Surrogate-model predictions for possibly hypothetical materials (not calculations)

Within ML-DFT-HSE06, a (010)-oriented surface of Be2V2O7 in P-1 (from the bulk band edges) is found to have an ionization potential of 8.85 eV. Within ML-r²SCAN+U and HSE06, MgTlNiPdF7 in P21/m is found to have a static permittivity of 8.4.